Estimated by a model fitted to DFT

Formula	Method	Work of separation [J m-2]
Mo3Si(110) [Pm-3n]/NbN(10-10) [P-6m2] stack	ML-r2SCAN+rVV10	3.4